Estimated by a model fitted to DFT

ML-HSE06 run on θ-Al2O3, interstitial Fe with Cl substituting for O as its nearest neighbour (remark: shallow levels aren't counted) finished: ε(+2/+1) referenced to the valence band edge = 3.63 eV
surrogate HSE06 run on monoclinic HfO2, S on the O site next to an Y atom occupying a Hf site finished: energy lowering upon pairing, S_O(+2) + Y_Hf(-1) → S_O–Y_Hf(+1) = 0.74 eV
ML-estimated HSE06 run on SiC (space group F-43m), +1 state of substitutional Nb on the C sublattice diffusing with a C vacancy, 3C finished: rate-limiting migration barrier = 6.04 eV
ML-predicted HSE06 run on Si-I, interstitial Ni as a nearest neighbour of a single Ni interstitial finished: pair binding energy for a Fermi level at the conduction band's bottom = 0.12 eV